Learned estimates of DFT results for real and hypothetical materials:

ML-r2SCAN+rVV10 with HSE06 band edges run on Pnma BiCuS2(001) on I41/amd LuPO4(110), fit 2 finished: valence offset (film less substrate) = 3.12 eV
ML-r2SCAN+rVV10 run on orthorhombic KAg2BS3 (space group Pmmn) finished: mean electron mass = 0.45 electron masses